Estimates, from a fitted model

ML-estimated electron affinity E_A [eV]:
CH₆NGeBr₃ = 3.25
PdH₅CI₃N₂ = 3.86
YSi₃N₅ = 1.45
Cu₂Lu₂Eu₃S₁₀ = 4.23
N0.93P0.07 (Cmce) = 2.76
CH₆NSnF₃ = 2.39
Ca₀.₈Zn₀.₂O = 0.76
Se₀.₈Te₀.₂ = 4.51
SrK₂I₄ = 1.29
MgH₅PbBr₃N₂ = 2.54
SrMg2PbO4 = 1.67
InCs = 1.35
Ba3Zr2Cd2S9 = 3.60
SnCu₂CaS₄ = 3.82
SrGeS₃ = 3.31
Al₀.₄AsB₀.₆ = 4.29